Properties predicted by machine learning for real and hypothetical materials (not calculations):

[ML-HSE06 + SOC] In0.25Al0.1875Ga0.5625As/Al0.375Ga0.625As on GaAs(001) (remark: this method failed a lab check): valence band offset ΔEv (positive if lower in Al0.375Ga0.625As) = 0.2 eV
[ML-HSE06] EuYHfBi2 in P21/c, monoclinic: predicted Eg = 0.0 eV
[ML-r2SCAN with HSE06 band edges] beta-In2S3, H_i, at the chemical potential limit most favorable to the defect (remark: further charges may be stable): formation energy ΔEf with the Fermi level at the center of the bandgap = 0.3 eV
[ML-r2SCAN with hybrid band edges] interface between SmScO3 and GaN (remark: a learned potential made the glass; this method failed a lab check; 4f levels left out): electron injection barrier = 1.5 eV
[ML-RPBE] Lu4Pd3 (01-12) surface in R-3m, rhombohedral: E_ads(N) from RPBE = -1.9 eV
[ML-r2SCAN] amorphous Si69Al28La3 oxynitride with 9% N (remark: a learned potential made the glass): predicted band gap including tail states = 3.9 eV
[ML-r2SCAN+rVV10] Pnma CaSc2O4(100) on P-3m1 SrMg2N2(0001) (remark: this method failed a lab check): work of separation (WoS) = 1.3 J/m2
[ML-HSE06] CrMnS4 in C2, monoclinic: predicted Eg = 0.2 eV
[ML-GW (G0W0@r2SCAN)] LuTaO4 in P2/c, monoclinic: predicted Eg = 6.3 eV
[ML-r2SCAN] amorphous W55Y45 (remark: a learned potential made the glass; the modulus is about 15% above a fully relaxed glass's): E = 73 GPa
[ML-r2SCAN] crystalline ZrFeN2 on top of Al2O3 (remark: a learned potential made the glass): work of separation W_sep without relaxation = 1.7 J/m2
[ML-r2SCAN+rVV10] Y6Rh5 (0 1 1) surface in Immm, orthorhombic: specific surface energy = 1.5 J/m2